Predictions of a model fitted to DFT (not first-principles results)

ML-HSE06 predicts that Ca3Ag3Ge2Se8 in Pnma has an estimated energy gap of 0.0 eV.
ML-HSE06 gives Ca2PaP3 in C2/m an estimated energy gap of 1.4 eV.
ML-DD-RSH-CAM with spin-orbit coupling predicts that Ca<sub>4</sub>Mg<sub>3</sub>Be<sub>4</sub>Zn<sub>3</sub>O<sub>14</sub> in P1, no. 1 has an estimated energy gap of 6.7 eV.
ML-HSE06 gives K<sub>2</sub>MnAlBiF<sub>11</sub> in P-1, no. 2 an estimated energy gap of 3.8 eV.
ML-HSE06 gives MgTiO<sub>3</sub> (magnesium titanate) in Cmme, no. 67 an estimated energy gap of 5.3 eV.
ML-G0W0 with spin-orbit coupling predicts that Cs<sub>2</sub>Al<sub>2</sub>O(OH)<sub>6</sub> in P6<sub>3</sub>22, no. 182 has an estimated energy gap of 7.7 eV.
ML-HSE06 predicts that Mg<sub>2</sub>CdO<sub>3</sub> in C2/c, no. 15 has an estimated energy gap of 3.4 eV.
ML-HSE06 gives Al(NH3)(NH2)F2 in Pc an estimated energy gap of 7.0 eV.
ML-HSE06 with spin-orbit coupling gives SrInSe<sub>2</sub> in P4/mmm, no. 123 an estimated energy gap of 0.0 eV.
ML-HSE06 predicts that Ra<sub>2</sub>OI<sub>2</sub> in Imm2, no. 44 has an estimated energy gap of 3.9 eV.
ML-HSE06 gives CoS (cobalt(II) sulfide) in P6<sub>3</sub>mc, no. 186 an estimated energy gap of 2.3 eV.
ML-DD-RSH-CAM with spin-orbit coupling predicts that K2InNbSe4 in Fddd, No. 70 has an estimated energy gap of 2.6 eV.